# Output of a DFT surrogate for known or invented materials

Q: What does ML-r²SCAN+rVV10 shifted to the HSE06 gap give for PRb₃Sb₆Sr₉ (space group #38)?
A: The onset of direct absorption at 1 per μm is 1.7 eV.

Task: estimate the ML-r2SCAN result for Y6Mn6Zn3Ga12Ru11 (space group Cm).
Answer: interband ε2 (0.5 eV) 58

Q: What does ML-r²SCAN+rVV10 with HSE06 band edges give for a Sᵢ center in ordered Cd₀.₇₅Zn₀.₂₅S (space group #215) (remark: further charges may be stable)?
A: The transition level below conduction band (+1/0) is 1.7 eV.

Q: What does ML-r²SCAN shifted to the HSE06 gap give for ordered Sn₀.₅Si₃.₅N₅ (space group #7)?
A: The onset of direct absorption at 10 per μm is 4.7 eV.